Neural-network predictions for real and hypothetical materials

ML-r²SCAN run on Ba2CrS4 (space group P21/m), (012) surface finished: ionization potential = 3.91 eV
ML-r²SCAN run on MoBeO4 (space group Cmcm), (0 1 1)-oriented surface finished: ionization potential = 8.38 eV
ML-r2SCAN+rVV10 run on MgSb2S4 (space group P21/c), (011) surface finished: ionization potential = 5.58 eV
ML-r²SCAN run on ZnCuBiS3 (space group P212121), (0 0 1)-oriented surface finished: ionization potential = 5.23 eV
ML-r²SCAN run on Sr4LiAlSi4W2N12 (space group P-1), (0 0 1)-oriented surface finished: ionization potential = 2.74 eV
ML-r²SCAN run on Sc3C2Br (space group P-3m1), (0001)-oriented surface finished: ionization potential = 4.61 eV
ML-r2SCAN+rVV10 run on ordered CdTe0.75Se0.25 (space group P-4m2), (1 1 4)-oriented surface finished: ionization potential = 5.64 eV
ML-r2SCAN+rVV10 run on CdCu2SiTe4 (space group I-42m), (1 1 2)-oriented surface finished: ionization potential = 5.03 eV
ML-r²SCAN run on MgPoO3 (space group Pna21), (2 1 0)-oriented surface finished: ionization potential = 5.89 eV
ML-r2SCAN+rVV10 run on ZnSiP (space group Cmc21), (1 0 0)-oriented surface finished: ionization potential = 4.81 eV
ML-r2SCAN+rVV10 run on Ba2Ta2O7 (space group Pnma), (001) surface finished: ionization potential = 6.07 eV
ML-r2SCAN+rVV10 run on ReMoON3H2 (space group Pm), (0 1 0)-oriented surface finished: ionization potential = 4.21 eV
ML-r²SCAN run on BCuSiS3 (space group Cmcm), (0 1 0)-oriented surface finished: ionization potential = 5.18 eV
ML-r²SCAN run on KCdO2 (space group P-1), (-1 1 1)-oriented surface finished: ionization potential = 3.52 eV
ML-r2SCAN+rVV10 run on SnTe (space group Fm-3m), (2 1 0)-oriented surface finished: ionization potential = 4.33 eV
ML-r²SCAN run on BiLiTe2 (space group P2), (0 0 1)-oriented surface finished: ionization potential = 4.92 eV
ML-r²SCAN run on Sr2RbAsI2 (space group P3), (0001)-oriented surface finished: ionization potential = 3.08 eV
ML-r²SCAN run on Ga2SrO4 (space group Fd-3m), (2 1 1)-oriented surface finished: ionization potential = 4.95 eV
ML-r²SCAN run on PtCs2As2 (space group Cmcm), (0 1 0)-oriented surface finished: ionization potential = 1.66 eV
ML-r²SCAN run on Al2C3N6 (space group P-6), (12-31)-oriented surface finished: ionization potential = 6.38 eV
ML-r2SCAN+rVV10 run on CH4NaO7P2Sm (space group P21/c), (1 0 0)-oriented surface (remark: 4f levels left out) finished: ionization potential = 6.66 eV
ML-r²SCAN run on Ra2Si4TeO13 (space group P-4m2), (1 1 0)-oriented surface finished: ionization potential = 5.60 eV
ML-r²SCAN run on InLaN2 (space group Pna21), (1 0 0)-oriented surface finished: ionization potential = 3.32 eV
ML-r²SCAN run on BaTiN2 (space group Amm2), (102) surface finished: ionization potential = 2.90 eV
ML-r²SCAN run on FeZnY8Te2Se4O8 (space group R3m), (11-20)-oriented surface finished: ionization potential = 3.62 eV
ML-r²SCAN run on ThMgO3 (space group Pm-3m), (2 1 0)-oriented surface finished: ionization potential = 5.46 eV
ML-r2SCAN+rVV10 run on ordered Na0.5Li0.5ScTe2 (space group Cccm), (1 1 0)-oriented surface finished: ionization potential = 4.61 eV
ML-r²SCAN run on GaBiO3 (space group Pmc21), (0 1 0)-oriented surface finished: ionization potential = 5.61 eV
ML-r2SCAN+U run on MgCo2O3 (space group P-3m1), (01-12) surface finished: ionization potential = 4.36 eV
ML-r2SCAN+D4 run on Mg2Sr2As2Se (space group R-3m), (0001)-oriented surface finished: ionization potential = 4.14 eV
ML-r2SCAN+U+rVV10 run on ZnFe2O4 (space group Fd-3m), (311) surface finished: ionization potential = 5.67 eV
ML-r2SCAN+rVV10 run on Np3Se5 (space group Pnma), (2 0 1)-oriented surface finished: ionization potential = 4.84 eV